# Surrogate-model predictions for materials that may not exist (not calculations)

crystal & symmetry & functional & predicted band gap Eg [eV] \\
\hline
Mg2SrBeSe4 & I-42m, no. 121 & ML-DD-r²SCANH with spin-orbit coupling & 3.97 \\
Ag3NbS4 & I-43m, no. 217 & ML-HSE & 2.30 \\
HgZn6O7 & P63, no. 173 & ML-HSE & 1.65 \\
rubidium chromate & Fddd, no. 70 & ML-HSE & 4.42 \\
NaBaInMoO6 & F-43m & ML-HSE & 3.54 \\
SrHfMgTi4O12 & P-1 & ML-DD-RSH-CAM with spin-orbit coupling & 6.10 \\
Ti3Al3S3O20 & Immm & ML-HSE & 0.09 \\
Pa2IrS6 & P21/c & ML-HSE & 0.97 \\
PbNiSi2O6 & C2/c, no. 15 & ML-HSE & 4.80 \\
Li2NiSnO4 & C2, no. 5 & ML-HSE & 3.96 \\
CA2 & C2/c, no. 15 & ML-DD-RSH-CAM with spin-orbit coupling & 8.37 \\
C19H19NO & Cc, no. 9 & ML-HSE & 4.06 \\
MoZn2Ga & P4/mmm, no. 123 & ML-HSE & 0.00 \\
Ca(N3)2·2H2O & P21/c & ML-HSE & 5.69 \\
Zn5TeSe4 & I-4m2, no. 119 & ML-HSE & 2.02 \\
Sn2Ge2Sb5 & P3m1, no. 156 & ML-evGW0 & 0.58 \\
SrAs2O4 & P21/m & ML-HSE & 4.53 \\
Sr2TaGaAs4 & I-4 & ML-HSE & 1.19 \\
sodium iodide & P63/mmc, no. 194 & ML-HSE & 4.61 \\
Li2Sb2NpS4 & C2/m, no. 12 & ML-HSE & 0.79 \\
Fr2Hf6O13 & C2/m, no. 12 & ML-HSE & 5.75 \\
Ge2Se5 & P41212, no. 92 & ML-HSE & 2.20 \\
Lu3Ga(TeO6)(CO3)2 & R3, no. 146 & ML-HSE & 4.81 \\
MgC3F11 & Cmc21, no. 36 & ML-HSE & 8.48 \\